Surrogate-model predictions

HfZrO4 in Pc, nearest-neighbor pair of the hafnium vacancy and a Zr_Hf substitution, an ordered alloy | ML-HSE06 (remark: shallow levels aren't counted) | thermodynamic -2/-4 level above the valence band: 1.91 eV
3C-SiC, As replacing a Si atom next to Li in place of one C atom | surrogate HSE06 (remark: shallow levels aren't counted) | (+1/0) level measured from the valence band maximum: 0.78 eV
C in Fd-3m, Mg_C-F_i complex | ML-estimated HSE06 (remark: shallow levels aren't counted) | energy of the 0/-1 transition above the valence band top: 1.85 eV
monoclinic HfO2 in P21/c, Sn_Hf substitutional defect adjacent to Mn at an interstitial site | surrogate HSE06 (remark: shallow levels aren't counted) | location of ε(+5/+4) above the valence band edge: 0.63 eV
quartz (SiO2) in P3221, interstitial Be next to interstitial O | ML-estimated HSE06 (remark: shallow levels aren't counted) | +1/0 level relative to the VBM: 3.59 eV
α-Al2O3 in R-3c, Be on Al's site next to a vacancy of O | ML-predicted HSE06 (remark: shallow levels aren't counted) | +2/+1 ionization level above the VBM: 0.41 eV
sinoite (Si2N2O), Re at a site normally held by Si immediately neighbouring the Ge-on-Si substitution | surrogate HSE06 (remark: shallow levels aren't counted) | (0/-1) level measured from the valence band maximum: 4.59 eV
Si-I, Pd_Si-Co_i complex | surrogate HSE06 (remark: shallow levels aren't counted) | transition level above valence band (0/-1): 0.89 eV
zinc-blende ZnTe, vacancy on the Te site beside a Sn atom occupying a Zn site | ML-estimated HSE06 (remark: shallow levels aren't counted) | location of ε(+2/0) above the valence band edge: 1.01 eV
c-In2O3, Ca at a site normally held by In adjacent to substitutional Br on the O site | ML-HSE06 (remark: shallow levels aren't counted) | transition level above valence band (+3/+2): 0.42 eV
InGaZnO4 in P2/m, In at a Ga site next to substitutional Mn on the Zn sublattice, an ordered alloy | estimated HSE06 (remark: shallow levels aren't counted) | +1/0 ionization level above the VBM: 1.17 eV
hexagonal La2O3 in P-3m1, carbon substituting for oxygen beside a carbon atom occupying an oxygen site | ML-predicted HSE06 (remark: shallow levels aren't counted) | transition level for -1/-2 relative to the VBM: 4.11 eV
monoclinic ZrO2, beryllium substituting for zirconium paired with tungsten on the zirconium site | ML-estimated HSE06 (remark: shallow levels aren't counted) | -1/-2 thermodynamic level (from VBM): 4.02 eV
wurtzite GaN, La_Ga-Mn_Ga pair | ML-predicted HSE06 (remark: shallow levels aren't counted) | transition level above valence band (0/-1): 1.84 eV
hafnon, HfSiO4, Cd_Si-P_Hf pair | ML-estimated HSE06 (remark: shallow levels aren't counted) | (-3/-5) level measured from the valence band maximum: 6.64 eV
zinc-blende ZnSe in F-43m, complex of the Cd-on-Zn substitution and a vacant Zn site at nearest-neighbour separation | ML-estimated HSE06 (remark: shallow levels aren't counted) | thermodynamic 0/-1 level above the valence band: 0.67 eV
monoclinic Ga2O3, Na on Ga's site next to Si on Ga's site | ML-predicted HSE06 (remark: shallow levels aren't counted) | location of ε(0/-1) above the valence band edge: 1.11 eV
diamond-cubic Ge in Fd-3m, nearest-neighbor pair of substitutional Ti on the Ge sublattice and N in place of one Ge atom | estimated HSE06 (remark: shallow levels aren't counted) | +1/0 charge-state transition energy above the VBM: 0.21 eV
w-AlN, Ag on Al's site next to interstitial Ni | ML-predicted HSE06 (remark: shallow levels aren't counted) | transition level above valence band (+1/0): 1.08 eV
2H-WSe2 in P63/mmc, extra, interstitial Ni atom beside a Se vacancy | surrogate HSE06 (remark: shallow levels aren't counted) | transition level above valence band (+1/0): 0.36 eV
cubic Sc2O3 in Ia-3, C atom occupying a Sc site paired with an extra, interstitial Na atom | surrogate HSE06 (remark: shallow levels aren't counted) | thermodynamic -3/-4 level above the valence band: 5.17 eV
fluorite CaF2, carbon in place of one calcium atom beside boron in place of one calcium atom | surrogate HSE06 (remark: shallow levels aren't counted) | position of the -2/-3 level above the VBM: 7.48 eV
CuAu-I ordered InGaAs2 in P-4m2, Sb_In-C_i pair, an ordered alloy | ML-HSE06 (remark: shallow levels aren't counted) | ε(+2/+1) referenced to the valence band edge: 0.54 eV
MgO in Fm-3m, In on Mg's site next to a vacancy of Mg | ML-HSE06 (remark: shallow levels aren't counted) | 0/-1 charge-state transition energy above the VBM: 0.74 eV